{"compound": "erbium uranium nitride (Er2UN2)", "space_group": "#20", "method": "ML-DFT-r2SCAN", "electrical resistivity at 300 K [μΩ·cm]": 68}
{"compound": "uranium manganese arsenide (U3MnAs5)", "space_group": "#193", "method": "ML-DFT-PBEsol", "electrical resistivity at 300 K [μΩ·cm]": 87}
{"compound": "strontium indium silicide (SrInSi)", "space_group": "#194", "method": "ML-DFT-r2SCAN", "electrical resistivity at 300 K [μΩ·cm]": 100}
{"compound": "Mg-Mn-Cu-Ni compound Mg2MnCu7Ni3", "space_group": "#127", "method": "ML-DFT-r2SCAN", "electrical resistivity at 300 K [μΩ·cm]": 8.5}
{"compound": "Mg2Zr8Sc2Si2Sn", "space_group": "#129", "method": "ML-DFT-PBEsol", "electrical resistivity at 300 K [μΩ·cm]": 82}
{"compound": "ScTi3P4", "space_group": "Pm-3m", "method": "ML-DFT-PBEsol", "electrical resistivity at 300 K [μΩ·cm]": 19.5}
{"compound": "TiCo3Si4Ni21", "space_group": "#123", "method": "ML-DFT-r2SCAN", "electrical resistivity at 300 K [μΩ·cm]": 29.3}
{"compound": "Ba3Lu9Pd12Rh", "space_group": "I-4m2", "method": "ML-DFT-r2SCAN", "electrical resistivity at 300 K [μΩ·cm]": 24.5}
{"compound": "Zr-Ni-Ga compound Zr3Ni3Ga8", "space_group": "#12", "method": "ML-DFT-r2SCAN", "electrical resistivity at 300 K [μΩ·cm]": 49}
{"compound": "Mg-Ni-Au compound Mg4NiAu3", "space_group": "#123", "method": "ML-DFT-r2SCAN", "electrical resistivity at 300 K [μΩ·cm]": 6.7}
{"compound": "cobalt tin boride (Co10SnB3)", "space_group": "#225", "method": "ML-DFT-r2SCAN", "electrical resistivity at 300 K [μΩ·cm]": 62}
{"compound": "Li-Bi compound LiBi", "space_group": "#141", "method": "ML-PBEsol+SOC", "electrical resistivity at 300 K [μΩ·cm]": 30.3}
{"compound": "YPt6Sn", "space_group": "P4/mmm", "method": "ML-DFT-r2SCAN", "electrical resistivity at 300 K [μΩ·cm]": 23.5}
{"compound": "titanium mercury boride (Ti5HgB8)", "space_group": "#187", "method": "ML-DFT-PBEsol", "electrical resistivity at 300 K [μΩ·cm]": 13.6}
{"compound": "VFePd2", "space_group": "P4/mmm", "method": "ML-DFT-PBEsol", "electrical resistivity at 300 K [μΩ·cm]": 14.8}
{"compound": "Al3Y2SrAsSe2", "space_group": "#194", "method": "ML-DFT-r2SCAN", "electrical resistivity at 300 K [μΩ·cm]": 48}
{"compound": "Ru2Cr14Sr23Ba8O12", "space_group": "#65", "method": "ML-DFT-PBEsol", "electrical resistivity at 300 K [μΩ·cm]": 104}
{"compound": "actinium dihydride", "space_group": "#225", "method": "ML-DFT-r2SCAN", "electrical resistivity at 300 K [μΩ·cm]": 20.9}
{"compound": "Ba7Ga6C36", "space_group": "P-62m", "method": "ML-DFT-r2SCAN", "electrical resistivity at 300 K [μΩ·cm]": 14.7}
{"compound": "La-Au-Al compound LaAu5Al2", "space_group": "#139", "method": "ML-DFT-r2SCAN", "electrical resistivity at 300 K [μΩ·cm]": 23.3}
{"compound": "Sr-Pt-Bi compound Sr2PtBi2", "space_group": "#12", "method": "ML-DFT-r2SCAN", "electrical resistivity at 300 K [μΩ·cm]": 86}
{"compound": "Cs-Ba-Zr compound CsBaZr2", "space_group": "#221", "method": "ML-DFT-r2SCAN", "electrical resistivity at 300 K [μΩ·cm]": 79}
{"compound": "zirconium germanide (Zr2Ge)", "space_group": "#140", "method": "ML-DFT-r2SCAN", "electrical resistivity at 300 K [μΩ·cm]": 23.4}
{"compound": "Sc12Be6Bi2TeSe3", "space_group": "Pnma", "method": "ML-DFT-PBEsol", "electrical resistivity at 300 K [μΩ·cm]": 117}
{"compound": "scandium technetium carbide (Sc3TcC4)", "space_group": "#71", "method": "ML-DFT-r2SCAN", "electrical resistivity at 300 K [μΩ·cm]": 36.6}
{"compound": "Ni-Ir compound Ni3Ir", "space_group": "#44", "method": "ML-DFT-PBEsol", "electrical resistivity at 300 K [μΩ·cm]": 12.2}
{"compound": "TbSc2CoSn3B2Ru5", "space_group": "#127", "method": "ML-DFT-r2SCAN", "electrical resistivity at 300 K [μΩ·cm]": 47}
{"compound": "Tb-Cu-In compound TbCu4In", "space_group": "#65", "method": "ML-DFT-r2SCAN", "electrical resistivity at 300 K [μΩ·cm]": 14.3}
{"compound": "Mo3Ge2", "space_group": "P321", "method": "ML-DFT-r2SCAN", "electrical resistivity at 300 K [μΩ·cm]": 104}
{"compound": "manganese iron germanide (MnFeGe2)", "space_group": "#65", "method": "ML-PBEsol+SOC", "electrical resistivity at 300 K [μΩ·cm]": 42.4}
{"compound": "Sr-Ni-Cu compound Sr2Ni2Cu", "space_group": "#166", "method": "ML-PBEsol+SOC", "electrical resistivity at 300 K [μΩ·cm]": 13.4}
{"compound": "ZrAl3ZnInPd13", "space_group": "P-62m", "method": "ML-PBEsol+SOC", "electrical resistivity at 300 K [μΩ·cm]": 17.5}